Properties predicted by machine learning (not first-principles results)

an ML model of a dielectric-dependent hybrid + spin-orbit coupling run on PbHfO3/Ba0.5Pb0.5TiO3 on PrScO3(001) (remark: this method failed a lab check) finished: barrier height for holes going from PbHfO3 to Ba0.5Pb0.5TiO3 = 0.07 eV
ML-r²SCAN+rVV10 run on Dy2Se2Te (Pnma), (101) surface plane finished: surface energy = 0.66 J m-2
ML-r²SCAN+rVV10 run on ordered Mg0.5Cd0.5BeSe2 (I-42m), neutral Se vacancy defect (VSe), selenium-rich environment finished: energy of formation = 3.33 eV
ML-HSE06 hybrid DFT run on Sn2InNaBr6 (Pmm2) finished: estimated energy band gap = 2.21 eV
ML-r2SCAN meta-GGA run on Ti25Ga48 (P2/m) finished: shear modulus G = 74 GPa
ML-r2SCAN meta-GGA run on V solute in W at 550 K finished: ΔG_seg (bulk → GB) = -0.19 eV
ML-r2SCAN meta-GGA run on SnGa2MgO6 (Pna2_1), (100) surface plane, from the bulk band edges finished: VBM depth below vacuum = 7.51 eV
ML-RPBE run on RuBaGe (P4/nmm), (110) surface plane finished: RPBE-calculated adsorption energy E_ads for HCOO = -2.63 eV
ML-r2SCAN meta-GGA run on Os3VB (Pm-3m), (221) surface plane finished: E_vac − EF = 5.00 eV
ML-r²SCAN with HSE06 band edges run on PtLa2BaO5 (P4/mbm), Pt-site Mn (MnPt) (remark: further charges may be stable) finished: transition level ε(+/0) measured from the VBM = 1.77 eV
an ML model of the study of adsorption in HSE06 (starting from r²SCAN+rVV10's structures) run on FeMn3 (Pmmn), (001) surface plane finished: Ead of O using HSE06 = -1.27 eV
ML-r²SCAN+rVV10 with HSE06 band edges run on P-3m1 HfSe2(0001)/F-43m AlSb(111)A, lattice match 3 finished: barrier height for holes going from HfSe2 to AlSb = -0.56 eV
ML-r²SCAN with HSE06 band edges run on ScPt on a c-BN(001) substrate (remark: this method failed a lab check) finished: n-SBH = 3.32 eV
ML-r²SCAN and r²SCAN+rVV10 run on SiSeO (P21/c) finished: static εr = 5.34
ML-r2SCAN meta-GGA run on BaSiAl2S6 (P2_1/c) finished: estimated energy band gap = 3.54 eV
ML-HSE06 hybrid DFT run on HfPN3 (I212121) finished: clamped-ion dielectric permittivity ε(∞) = 5.73